ML-DFT (r2SCAN) gives La4Nb8Al2Si2Ge7C4 (space group Cm) a plasmonic figure of merit −ε′/ε″ at 633 nm of 0.00. ML-DFT (r2SCAN) gives Ca5CuCo6 (space group Immm) a cohesive energy per atom of 3.44 eV/atom. ML-r2SCAN+rVV10 predicts that cubic NaF(100) with a cubic LaCd(100) overlayer has a shortest nearest-neighbour distance across the interface of 2.61 angstrom. ML-r2SCAN+rVV10 shifted to the HSE06 gap predicts that Tl4GaF7 (space group C2/m) has a predicted absorption edge offset above Eg of 0.166 eV.